At the ML-hybrid DFT (HSE06) level, interstitial O (O$_{i}$) in Sr$_3$ZnPtO$_6$ in R$\bar{3}$c (remark: further charges may be stable) shows a donor level (0/+) above E$_v$ of 0.40 eV.